ML estimates for real and hypothetical materials

formula, space group, theory, result
YbFe3O6, Cmcm, ML-r²SCAN, volume per atom 11.1 A^3/atom
EuY6AlHgAs6, R3m, ML-r²SCAN+rVV10, highest plasma frequency ωp in any direction 1.83 eV